Values estimated by a neural network (not first-principles results):

formula & symmetry & method & remark & predicted band gap volume deformation potential [eV] \\
\hline
Ba3Ge2Ni2S8Te2Tm2 & C2, No. 5 & ML-r2SCAN+rVV10 & 4f levels left out & 1.74 \\
Ga2Ge12Ni2O5V2Y6 & P312, No. 149 & ML-r2SCAN+U & - & 0.13 \\
La3O6Tb & R-3, No. 148 & ML-DFT (r2SCAN) & 4f levels left out & -2.83 \\
Ba4Mg6O3P6Sr2 & C2, No. 5 & ML-DFT (r2SCAN) & - & 1.16 \\
C20H28Y3N2O20 & P-1 & ML-r2SCAN+rVV10 & - & 1.49 \\
MgSrPN3 & C2/c & ML-DFT (r2SCAN) & - & -1.98 \\
AcBa2GaS5 & Cmc2_1, No. 36 & ML-r2SCAN+rVV10 & - & 1.02 \\
Ga2GeMgO6 & Imma, No. 74 & ML-DFT (r2SCAN) & - & -8.26 \\